compound	symmetry	functional	result
PtAg3F8	C222, No. 21	ML-r2SCAN	DOS at the Fermi level 0.467 per eV per atom
Hg2CrVNa2O8	P-1, No. 2	ML-r²SCAN+rVV10	energy separation between the two lowest conduction bands 0.23 eV
FrICl2	Pbcn, No. 60	ML-r²SCAN+rVV10	c-axis hole effective mass 2.01 m₀
NbZr2Mg3N6	C2/m, No. 12	ML-r2SCAN	interband contribution to ε2 at 2 eV 0.428